Estimates for ideal, clean interfaces

Q: What does estimated r²SCAN+rVV10 give for cubic Fe(110) covered by orthorhombic MoP₂(010)?
A: The ideal work of separation (W_sep) is 3.35 J/m^2.